Surrogate-model predictions for possibly hypothetical materials (not calculations):

We ran ML-r²SCAN on CaLu₂AlTeAtBr₆ (space group R3) and found that its bulk modulus is 9.4 GPa. We ran ML-r2SCAN+rVV10 with HSE06 band edges on a hexagonal ZnO(101̄0)/monoclinic TiS₃(101̄) stack and found that its valence offset (film less substrate) is -1.34 eV. When Ba on Ag's site in Ag2MgSiSe3S (space group Cm) is calculated with ML-HSE (remark: further charges may be stable), the transition level above valence band (+1/0) is 1.90 eV. When Zr3Co (space group P4/mmm) is calculated with ML-r²SCAN, the formation energy is -0.10 eV/atom. We ran ML-r2SCAN+rVV10 with HSE06 band edges on O on I's site in TaTe4I (space group P-1) (remark: further charges may be stable) and found that its transition level above valence band (+1/0) is 0.24 eV. When CuAuAl4 (space group P4/mmm) is calculated with ML-r²SCAN, the plasma frequency is 7.13 eV. When amorphous Sb12Te84Se4 is calculated with ML-r2SCAN+rVV10 (remark: a learned potential made the glass), the density is 5.80 g/cm³. When the (011̄2) surface plane of AcAlN₂ (space group P3₁21) is calculated with ML-r²SCAN, the ionization potential is 3.72 eV. When non-crystalline Si₂₇.₄Y₁₀.₇O₄₃.₉N₁₈ is calculated with ML-r²SCAN (remark: a learned potential made the glass), the formation energy is -2.56 eV/atom. When Cs₃KSnO₄ (space group P1̄) is calculated with ML-r2SCAN+U+rVV10 (remark: without LO-TO splitting), the highest zone-center phonon is 621 cm-1. We ran ML-r2SCAN+U and HSE06 on Ba₃Fe₂HfO₈ (space group P3̄m1) and found that its electronic permittivity is 3.93. When the PtSi/4H-SiC(0001̄) interface is calculated with ML-r2SCAN with HSE06 band edges (remark: this method failed a lab check), the electron barrier is 1.43 eV. When hydrogen in aluminum at 900 K is calculated with ML-r²SCAN, the free energy of segregation to grain boundaries is -0.18 eV. When a cubic Ir(110)/orthorhombic In₄Se₃(010) junction is calculated with ML-r2SCAN+rVV10 (remark: this method failed a lab check), the work of separation is 2.33 J/m². When NiAl(110) bonded to quartz-structured GeO₂(0001) is calculated with ML-r2SCAN+rVV10 (remark: this method failed a lab check), the work of separation is 0.36 J/m². We ran ML-r²SCAN on non-crystalline Te-Si-S (31 at.% Si and 19 at.% S, balance Te) (remark: a learned potential made the glass) and found that its static dielectric constant is 8.8. When U₃AgSbTe₄ (space group P2₁) is calculated with ML-r2SCAN+D4, the shear modulus is 27.9 GPa. When Ge2As2S7 (space group Fdd2) (at 300 K) is calculated with ML-r²SCAN, the isotopically pure lattice thermal conductivity is 0.60 W/(m K). When non-crystalline Te-Ge-Sn (36 at.% Ge and 24 at.% Sn, balance Te) is calculated with ML-r2SCAN with HSE06's shift (remark: a learned potential made the glass; this method failed a lab check), the estimated Tauc gap is 0.29 eV. We ran ML-HSE on a Nb_Cu center in Cu₃VTe₃Se (space group R3m) (remark: further charges may be stable) and found that its transition level above valence band (0/-1) is 0.94 eV. We ran an ML model of a dielectric-dependent hybrid+SOC on the LaAlO₃/PbZrO₃ heterojunction, coherently strained to (001)-oriented AgSbO₃ (remark: this method failed a lab check) and found that its electron barrier from the first layer into the second is -1.29 eV. When a La_Ba center in BaPdS₂ (space group Cmcm) (in the growth environment that most promotes this defect) is calculated with ML-r2SCAN+rVV10 with HSE06 band edges (remark: further charges may be stable), the formation energy with Fermi level in mid gap is 0.29 eV. We ran ML-r2SCAN+rVV10 on the (0001) surface plane of As₃P₂Ir₃O₁₆ (space group R3̄) and found that its surface energy is 0.90 J/m2. When Y(0001) bonded to bixbyite-structured In₂O₃(110) is calculated with ML-r2SCAN+rVV10 (remark: this method failed a lab check), the work of separation is 3.96 J/m².